Learned estimates of DFT results for possibly hypothetical materials (not calculations).

According to ML-r²SCAN, Au₄Ge₃ in I4₁/amd has a free-carrier plasma frequency of 5.15 eV.